Predictions of a model fitted to DFT for known or invented materials (not calculations)

We ran ML-r²SCAN with HSE06's shift on amorphous Te37Pb27Si19Y17 oxide (remark: a learned potential made the glass; this method failed a lab check) and found that its refractive index at 633 nm is 2.031. We ran ML-r²SCAN with HSE06's shift on amorphous Fe87Te11Sc2 oxide (remark: a learned potential made the glass; this method failed a lab check) and found that its refractive index at 633 nm is 2.113. We ran ML-r²SCAN with HSE06's shift on a-Al0.36Ge0.35W0.19Ti0.1Ox (remark: a learned potential made the glass; this method failed a lab check) and found that its refractive index at 633 nm is 1.771. When a-Ge0.49Ti0.31Y0.2Ox is calculated with ML-r²SCAN with HSE06's shift (remark: a learned potential made the glass; this method failed a lab check), the refractive index at 633 nm is 1.955. We ran ML-r²SCAN with HSE06's shift on a-Si0.52Zr0.33Li0.15Ox (remark: a learned potential made the glass; this method failed a lab check) and found that its refractive index at 633 nm is 1.732. We ran ML-r²SCAN with HSE06's shift on a-Si-O-N (N/(N+O) = 0.1) (remark: a learned potential made the glass; this method failed a lab check) and found that its refractive index at 633 nm is 1.523. We ran ML-r²SCAN with HSE06's shift on a-Sn0.47In0.37Al0.16Ox (remark: a learned potential made the glass; this method failed a lab check) and found that its refractive index at 633 nm is 2.033. We ran ML-r²SCAN with HSE06's shift on a-Zn0.59Ta0.22Hf0.19Ox (remark: a learned potential made the glass; this method failed a lab check) and found that its refractive index at 633 nm is 2.043. When a-Hf0.45Ti0.35La0.1Al0.1Ox is calculated with ML-r²SCAN with HSE06's shift (remark: a learned potential made the glass; this method failed a lab check), the refractive index at 633 nm is 2.148. When a-Si0.55B0.24Zn0.11Ca0.1Ox is calculated with ML-r²SCAN with HSE06's shift (remark: a learned potential made the glass; this method failed a lab check), the refractive index at 633 nm is 1.530. When amorphous Te59Bi35Ti6 oxide is calculated with ML-r²SCAN with HSE06's shift (remark: a learned potential made the glass; this method failed a lab check), the refractive index at 633 nm is 2.255. When amorphous In58Zn30Ti12 oxide is calculated with ML-r²SCAN with HSE06's shift (remark: a learned potential made the glass; this method failed a lab check), the refractive index at 633 nm is 2.136. We ran ML-r²SCAN with HSE06's shift on a-SiCNH (atomic ratio Si:C:N:H = 35:20:23:22, 2.032 g/cc) (remark: a learned potential made the glass; this method failed a lab check) and found that its refractive index at 633 nm is 2.039. We ran ML-r²SCAN with HSE06's shift on a-SiTaAlOx (Si:Ta:Al = 86:9:5) (remark: a learned potential made the glass; this method failed a lab check) and found that its refractive index at 633 nm is 1.515. We ran ML-r²SCAN with HSE06's shift on a-In0.46Zn0.38Al0.16Ox (remark: a learned potential made the glass; this method failed a lab check) and found that its refractive index at 633 nm is 2.030. We ran ML-r²SCAN with HSE06's shift on a-Hf0.74Lu0.21Zr0.05Ox (remark: a learned potential made the glass; this method failed a lab check) and found that its refractive index at 633 nm is 2.069. When a-Si0.73La0.21Ba0.06Ox is calculated with ML-r²SCAN with HSE06's shift (remark: a learned potential made the glass; this method failed a lab check), the refractive index at 633 nm is 1.635. When amorphous Ta50Bi44Ti6 oxide is calculated with ML-r²SCAN with HSE06's shift (remark: a learned potential made the glass; this method failed a lab check), the refractive index at 633 nm is 2.267. When a-Al0.46Sn0.46In0.08Ox is calculated with ML-r²SCAN with HSE06's shift (remark: a learned potential made the glass; this method failed a lab check), the refractive index at 633 nm is 1.912. We ran ML-r²SCAN with HSE06's shift on a-Hf0.71Ta0.16Al0.13Ox (remark: a learned potential made the glass; this method failed a lab check) and found that its refractive index at 633 nm is 2.066. We ran ML-r²SCAN with HSE06's shift on a-La0.38Ca0.31Ti0.31Ox (remark: a learned potential made the glass; this method failed a lab check) and found that its refractive index at 633 nm is 2.032. When amorphous Si91Mg9 oxynitride with 6% N is calculated with ML-r²SCAN with HSE06's shift (remark: a learned potential made the glass; this method failed a lab check), the refractive index at 633 nm is 1.519. We ran ML-r²SCAN with HSE06's shift on a-Ta0.46Hf0.25Si0.22Zr0.07Ox (remark: a learned potential made the glass; this method failed a lab check) and found that its refractive index at 633 nm is 1.953. When a-TaBaNbOx (Ta:Ba:Nb = 90:6:4) is calculated with ML-r²SCAN with HSE06's shift (remark: a learned potential made the glass; this method failed a lab check), the refractive index at 633 nm is 2.088. We ran ML-r²SCAN with HSE06's shift on a-HfTeOx (Hf:Te = 50:50) (remark: a learned potential made the glass; this method failed a lab check) and found that its refractive index at 633 nm is 2.083. We ran ML-r²SCAN with HSE06's shift on a-Zn0.67P0.22B0.11Ox (remark: a learned potential made the glass; this method failed a lab check) and found that its refractive index at 633 nm is 1.765. We ran ML-r²SCAN with HSE06's shift on a-P–C–N (38 at.% P, 35 at.% C and 27 at.% N, 2.970 g/cc) (remark: a learned potential made the glass; this method failed a lab check) and found that its refractive index at 633 nm is 2.567. When a-Mg0.44P0.35Ta0.21Ox is calculated with ML-r²SCAN with HSE06's shift (remark: a learned potential made the glass; this method failed a lab check), the refractive index at 633 nm is 1.709. When a-SiNH (atomic ratio Si:N:H = 27:22:51, 2.255 g/cc) is calculated with ML-r²SCAN with HSE06's shift (remark: a learned potential made the glass; this method failed a lab check), the refractive index at 633 nm is 2.033. When a-Ti-O-N (N/(N+O) = 0.3) is calculated with ML-r²SCAN with HSE06's shift (remark: a learned potential made the glass; this method failed a lab check), the refractive index at 633 nm is 2.72. We ran ML-r²SCAN with HSE06's shift on amorphous Zn61Mn21W18 oxide (remark: a learned potential made the glass; this method failed a lab check) and found that its refractive index at 633 nm is 2.032. We ran ML-r²SCAN with HSE06's shift on a-Hf0.68Al0.26Ti0.06Ox (remark: a learned potential made the glass; this method failed a lab check) and found that its refractive index at 633 nm is 2.026.